Surrogate-model predictions

When the nitrogen–tin complex (N_O–Sn_Hf) in monoclinic HfO2 (No. 14) is calculated with ML-estimated HSE, the association energy for neutral pair from neutral constituents (> 0 is attractive) is 0.31 eV.